Approximate values: calculated results with some random noise added.

The value we adopt for the approximate r2SCAN+rVV10 with HSE06 band edges valence band step from GeI₂ to BiTeBr of monolayer GeI₂ stacked on monolayer BiTeBr (remark: this method failed a lab check: barrier for holes) is about -1.06 eV.
What does approximate DFT (r2SCAN) give for the E(solute at interface) − E(solute in bulk In₀.₅Al₀.₅As) of substitutional Fe on the Al or In site at the In₀.₅Al₀.₅As/InP(001) heterointerface (2D concentration of 1.43×10¹⁴ atoms per cm²)? about -0.12 eV.
The approximate DFT (r2SCAN) three-dimensional diffusion barrier (upper limit) for Zn diffusing interstitially in θ-aluminum(III) oxide (q=+2) is 2.11 eV.
If you need the conduction band step from Cs₂HgO₂ to CsPbBr₃ for Pm-3m CsPbBr3(100) on I4/mmm Cs2HgO2(001), approximate r2SCAN+rVV10 with HSE06 band edges gives about -0.87 eV.
